# Properties predicted by machine learning for known or invented materials (not first-principles results)

- Os2RbFr3F12 in Pmm2: ML-r2SCAN predicted band gap Eg 0.72 eV
- monolayer Bi2Te3 contacted by ZrC(100): ML-r2SCAN+rVV10 with HSE06 band edges (remark: this method failed a lab check) n-type Schottky barrier -0.75 eV
- Zn3Te2S in P3m1: ML-r2SCAN incompressibility 57 GPa
- Al2Mg28CuNaO32 (010) surface in Cmmm: ML-r2SCAN surface energy 0.98 J/m2
- SnAl5Ba5 in P-6m2, Al_i diffusion, path: the easiest: ML-r2SCAN on a learned potential's paths diffusion barrier 0.67 eV
- amorphous ZnInTaOx (Zn:In:Ta = 57:32:11): ML-r2SCAN+rVV10 (remark: a learned potential made the glass) density 6.56 g/cc
- stack of two TaCoTe2 monolayers: ML-r2SCAN+rVV10 (remark: this method failed a lab check) ideal work of separation 0.372 J/m2
- Ag3In on top of AlN(10-10): ML-r2SCAN with HSE06 band edges (remark: this method failed a lab check) n-type Schottky barrier 2.93 eV
- orthorhombic AlGaN2(100) [wurtzite (11-20)] covered by perovskite CaSnO3(001): ML-r2SCAN+rVV10 with HSE06 band edges valence band lineup (film measured from the substrate) -1.59 eV
- Cu3Ag2Sn5B5Se20 in P312, neutral Se vacancy, Se-rich: ML-r2SCAN+rVV10 E_form 1.26 eV
- SrAl4O7 in C2/c, Y on Sr's site: an ML model of the study of a defect (r2SCAN, against HSE06's band edges) (remark: further charges may be stable) energy of formation of the defect with the Fermi energy at the gap centre, in the growth limit that favours it -0.76 eV
- W3Rh on amorphous ZrO2: ML-r2SCAN (remark: a learned potential made the glass; this method failed a lab check) effective work function (EWF) 4.15 eV
- Au3Ti2Al3 in P63/mcm: ML-r2SCAN incompressibility 138 GPa
- Ti2Co6B in Fm-3m, (110) surface: ML-r2SCAN surface energy 2.87 J/m2
- ZrAg on top of CdTe(110): ML-r2SCAN with HSE06 band edges (remark: this method failed a lab check) n-type Schottky barrier -0.01 eV
- WAg2Na2Se6 in C2/m: ML-r2SCAN+rVV10 predicted band gap Eg 0.07 eV